Compound, Symmetry, System, Theory, Remark, Result
CrInCu3Pd, P21/m, (010) surface, ML-r2SCAN, -, surface energy γ 1.35 J m-2
Ti₂MoC₂, C2, -, ML-PBEsol, -, electron-phonon resistivity at 300 K 43.9 μΩ-cm
a-Bi₀.₈₅Ba₀.₁₅O₀.₈N₀.₄₁, -, -, ML-r²SCAN+rVV10, a learned potential made the glass, per-atom formation energy -1.05 eV per atom
a-ZnO-In₂O₃-GeO₂ (molar ratio 54.4:26.6:19), -, -, ML-r²SCAN+rVV10, a learned potential made the glass, mass density ρ_m 6.03 g/cm^3